Estimates, from a fitted model

# ML-estimated elastic stiffness c_44 [GPa]; ML-estimated rigidity modulus [GPa]; ML-estimated θ_D [K]
TeV$_{2}$: 38, 41.5, 296
BaAgF3: 13, 17.7, 224
CoSTe (space group Fm-3m, cubic): 50, 48.4, 332
Ca$_{3}$Si$_{7}$Ta$_{7}$: 100, 94, 382
B$_{2}$Li: 49, 73, 948
CuPtNi (space group Fm-3m): 90, 68, 314
Ge$_{3}$Sc: 55, 52, 370
B$_{2}$NNi$_{2}$Y: 80, 89, 508
Br$_{3}$Cl$_{4}$Cs$_{3}$Hg$_{2}$: 3.6, 5.7, 111
Co2Mo: 110, 110, 481
CoPdV: 120, 84, 407
Fe$_{0.8}$Os$_{0.2}$: 150, 109, 425
Nb$_{0.29}$Mo$_{0.71}$: 80, 97, 409
B$_{2}$CPt$_{2}$Yb: 64, 78, 302
GdTi2: 30, 31.1, 260
SeGe2: 25, 20.9, 239
Mn$_{2.43}$Zn$_{0.47}$Sr$_{0.12}$Al$_{1.98}$Si$_{3}$S$_{0.15}$O$_{11.85}$: 90, 93, 708
SbZr (space group I4$_{1}$md, tetragonal): 68, 55, 305
Ru$_{0.99}$Os$_{0.01}$: 190, 196, 549
AgF$_{3}$Mn: 21, 23.3, 294
GdOI: 15, 23.6, 199
AgGe: 29, 26.7, 234
CsZn0.1Cd0.9F3: 24, 27.0, 281
Ti$_{0.73}$V$_{0.27}$: 40, 32.2, 289
Ta1.94Nb0.06N0.86: 150, 148, 385
BrFe$_{3}$Mg$_{4}$O$_{8}$ (space group P4/mmm, tetragonal): 53, 57, 514
ClNi: 13, 16.0, 226
Be$_{2}$Gd$_{3}$Li$_{2}$P$_{5}$: 48, 53, 379
CuO$_{19}$P$_{6}$Rh$_{2}$: 44, 33.2, 418
W$_{0.03}$Mo$_{0.97}$: 110, 130, 452
molybdenum monocarbide (MoC): 250, 238, 756
CaSmZn: 20, 14.5, 197